Machine-learning estimates, not calculations

4H-SiC, As(Si) diffusing via V(Si) in the +2 charge state
functional: ML-predicted HSE06
hopping barrier for long-range diffusion: 6.24 eV